Surrogate-model predictions for real and hypothetical materials (not calculations):

With ML-HSE, we obtain for Ba₃NaH₂ClO₄ (R3̄m) an estimated energy gap of 4.9 eV.

With ML-HSE, we obtain for Pa6AlSn2O6 (Cm) an estimated energy gap of 0.0 eV.